A fitted model's guesses for known or invented materials

We ran ML-r2SCAN on a neutral N vacancy in TiAl$_{4}$O$_{2}$N$_{4}$ (No. 2) (N-rich conditions) and found that its formation enthalpy is 4.46 eV.